- AgAuPd2 [I4/mmm, tetragonal]: ML-r²SCAN modulus of rigidity (G) 41.4 GPa